Surrogate-model predictions

estimated r²SCAN+rVV10 gives CsCl-type TmTl (110) on top of rhombohedral NaLuS₂ (101̄4) (remark: this method failed a lab check: work of separation) a work of interfacial separation of 1.09 J/m2.